Estimated by a model fitted to DFT

ML-r2SCAN+rVV10 run on Pnma Cr3C2(100) on I-4 Zr3Te(100) finished: work per unit area to separate the interface into two free surfaces = 4.1 J/m^2
ML-r2SCAN+rVV10 run on P4/mmm CoPt(101) on I4/mmm In(101) finished: work per unit area to separate the interface into two free surfaces = 2.3 J/m^2
ML-r2SCAN+rVV10 run on L21 Co2FeAl(111) on trigonal MgAl2C2(0001) (remark: this method failed a lab check: work of separation) finished: work per unit area to separate the interface into two free surfaces = 2.4 J/m^2
ML-r2SCAN+rVV10 run on rhombohedral NaInS2(10-14) on orthorhombic ZnSb(100) finished: work per unit area to separate the interface into two free surfaces = 0.3 J/m^2